Predictions of a model fitted to DFT for real and hypothetical materials (not simulated directly)

Within ML-DFT (r2SCAN), VTaO5 (C2, #5) is found to have an electron effective mass m* of 1.09 mₑ.
Within ML-DFT (r2SCAN), Ce2SnSe4 (C2/m, #12) is found to have an electron effective mass m* of 6.9 mₑ.
Within ML-DFT (r2SCAN), NbCrLi4Te2O12 (P1, #1) is found to have an electron effective mass m* of 0.85 mₑ.
Within ML-DFT (r2SCAN), La2CaS2F4 (I4/mmm, #139) is found to have an electron effective mass m* of 0.57 mₑ.
SnCaAs2 (P-1, #2) was studied in ML-DFT (r2SCAN), where its electron effective mass m* equals 0.268 mₑ.
Within ML-DFT (r2SCAN), Pu2Na3K2ClO10 (P-1, #2) is found to have an electron effective mass m* of 11.0 mₑ.
Within ML-DFT (r2SCAN), Ti2Ca6SiO12 (P-62m, #189) is found to have an electron effective mass m* of 1.73 mₑ.
RuRb2Br5F (I4mm, #107) was studied in ML-r2SCAN+rVV10, where its electron effective mass m* equals 17.8 mₑ.
C14H20MnN2O14 (P-1, #2) was studied in ML-r2SCAN+U, where its electron effective mass m* equals 5.5 mₑ.
YRbCs2Br6 (P2_1/c, #14) was studied in ML-r2SCAN+rVV10, where its electron effective mass m* equals 3.8 mₑ.
TiSi5Ge2O16 (I4/m, #87) was studied in ML-DFT (r2SCAN), where its electron effective mass m* equals 13.5 mₑ.
Within ML-r2SCAN+rVV10, ZrAu2Cs2Te4 (I-42d, #122) is found to have an electron effective mass m* of 0.62 mₑ.